A fitted model's guesses (not calculations)

Calculations on the As(0001)/ML SnS junction with ML-r2SCAN+rVV10 yield a work of adhesion W_adh for rigid separation of 0.34 J/m².

Calculations on the Bi(01-12)/ML TiS3 junction with ML-r2SCAN+rVV10 yield a work of adhesion W_adh for rigid separation of 0.38 J/m².